To the reader: each result here is what a machine-learned model estimates the named functional would give, not a calculation or measurement. Some random noise has been added.

Within the estimated r2SCAN approximation, the interfacial dopant segregation energy for one Al atom in place of a host Ge atom at the plane of contact between Pt3Si and Ge(001) (remark: an idealized interface) takes the value about -1.39 eV.
Evaluating the best-site segregation energy (interface minus semiconductor interior) for an interface between AuCu and Si(001) containing the Te-on-Si substitution (remark: an idealized interface) with estimated r2SCAN gives -1.5 eV.
Here the best-site segregation energy for Nb at an interstitial site where YSn3 meets SiGe(001) (remark: an idealized interface) is given by estimated r2SCAN as -1.4 eV.
Estimated r2SCAN | interstitial Al at the junction of Au (fcc) and Si(111) (remark: an idealized interface) | segregation energy (negative when the best interface site is more stable than a site inside the semiconductor) | -3.5 eV
We report the estimated r2SCAN segregation energy (best interface site versus semiconductor bulk, negative values favour pile-up) for P at a site normally held by Ge in the interfacial region of VB/Ge(001) (remark: an idealized interface) as -1.24 eV.
With the estimated r2SCAN functional, the segregation energy (final minus initial energy as the dopant leaves the semiconductor interior for the best interface site) for Ga on the Ge sublattice at the interface of Ge(110) with an overlayer of TiNiGa (relaxed from COD 1522447) (remark: an idealized interface) works out to -0.5 eV.
The predicted segregation energy (best interface site versus semiconductor bulk, negative values favour pile-up) for interstitial Zr at the junction of PdSn and Si(111) (remark: an idealized interface), using estimated r2SCAN, is -3.19 eV.
The estimated r2SCAN segregation energy (energy change on moving the dopant from inside the semiconductor to its most stable interface site) for the amorphous TiO2/Si(001) interface with B at an interstitial site (remark: an idealized interface; a learned potential made the glass) is -2.4 eV.
If estimated r2SCAN is used for ScNiGa2 on Si(001) with the Sc interstitial at the interface (remark: an idealized interface), the resulting bulk-to-interface transfer energy (dopant energy at the best interface site minus that in the semiconductor) is -2.4 eV.
We consider interstitial Mo at the interface of Ge(001) with an overlayer of TiCu (remark: an idealized interface), for which the estimated r2SCAN energy of segregation (dopant at the optimal interface site minus dopant in the semiconductor) is -3.2 eV.
The estimated r2SCAN functional places the solute segregation energy (energy with the dopant at its preferred interface site less that with it in the semiconductor) for Be on the Si sublattice located at the SiGe(001)/ZrNi2Ga boundary (remark: an idealized interface) at about -1.4 eV.
